# Properties predicted by machine learning for possibly hypothetical materials

a-SiAsS (atomic ratio Si:As:S = 24:25:51)
functional: an ML model of a learned potential
density: 2.28 g cm⁻³

Li4(OH)3F in No. 11
functional: ML-hybrid DFT (HSE06)
ε_inf: 2.03

Ga2VMoO6(31-1) in No. 15, from the bulk band edges
functional: ML-hybrid DFT (HSE06)
ionisation energy: 5.97 eV

Ca2MgIn2 in No. 187
functional: ML-DFT (r2SCAN)
remark: without LO-TO splitting
highest optical phonon frequency at Γ: 229 cm⁻¹

Hf3Pt5 in No. 123
functional: ML-DFT (r2SCAN)
predicted energy gap: 0.00 eV

Hf(0001) on top of YVO4(100) (zircon structure)
functional: ML-r2SCAN+rVV10 with HSE06 band edges
electron barrier height: 0.30 eV

Cmcm Fe3Al2Si4(001)/Fm-3m PbTe(111) contact
functional: ML-r2SCAN+rVV10 with HSE06 band edges
remark: this method failed a lab check
electron barrier height: -0.40 eV

Er5Sc3ZnFeSi3 in No. 146
functional: ML-DFT (r2SCAN)
enthalpy of formation: -0.49 eV atom⁻¹

YBr3 in No. 62, Te incorporated on the Br sublattice (Te_Br)
functional: ML-hybrid DFT (HSE06)
remark: further charges may be stable
(0/1-) level relative to the valence band maximum: 2.23 eV

P4/nmm AgLaOS(001) on Fd-3m Ca2Ta2O7(100)
functional: ML-r2SCAN+rVV10 with HSE06 band edges
valence-band offset (film minus the substrate): 0.63 eV

a-Nb–Ba–Ta–Si–O (18.4 at.% Nb, 12.3 at.% Ba, 1.7 at.% Ta, 1.7 at.% Si and 65.9 at.% O)
functional: ML-r2SCAN+rVV10
remark: a learned potential made the glass
modulus of elasticity: 52.7 GPa

LaP3O9 in Cc, (11-1) surface
functional: ML-r2SCAN+rVV10
specific surface energy: 0.86 J m-2

AgBi5Se8 in F-43m
functional: ML-r2SCAN+rVV10
CBM effective mass: 0.44 m_0

Ge2Te5W3Se11 in Pnna
functional: ML-r2SCAN and r2SCAN+rVV10
ε_inf: 10.3

CuAu(101) on top of NiSi(111) (MnP structure)
functional: ML-r2SCAN+rVV10
remark: this method failed a lab check
ideal work of separation (W_sep): 2.65 J m-2

C15H11NS in No. 36
functional: ML-r2SCAN+rVV10
hole mass: 6.4 m_0

amorphous Si73La22B5 oxide
functional: ML-r2SCAN with HSE06's shift
remark: a learned potential made the glass; this method failed a lab check
predicted Tauc optical gap: 6.58 eV

Ag21Sn14Te2Pt(010) in No. 7
functional: ML-DFT (r2SCAN)
specific surface energy: 0.54 J m-2

Ccce AuSn4(010) deposited on I4/mmm Sr4As2O(101)
functional: ML-r2SCAN+rVV10
remark: this method failed a lab check
separation work: 1.07 J m-2

ZnRh2Pt in No. 119
functional: ML-hybrid DFT (HSE06)
predicted energy gap: 0.00 eV

Sr2SbP3O12 in No. 162
functional: ML-hybrid DFT (HSE06)
enthalpy of formation: -2.49 eV atom⁻¹

La6Al5Cu2Ir3Pd4 in No. 6
functional: ML-DFT (r2SCAN)
unscreened plasma frequency: 2.69 eV

amorphous Si83Mg13Y4 oxide
functional: ML-DFT (r2SCAN)
remark: a learned potential made the glass
predicted band gap including tail states: 4.68 eV

Ca2BiInO6 in No. 148, Ca self-interstitial (Ca_i)
functional: ML-DD-RSH-CAM
remark: further charges may be stable
(1+/0) level relative to the valence band maximum: 3.49 eV